Compound; Space group; Theory; Bulk modulus K [GPa]
SrY(BO3)2; R-3; ML-r2SCAN meta-GGA; 94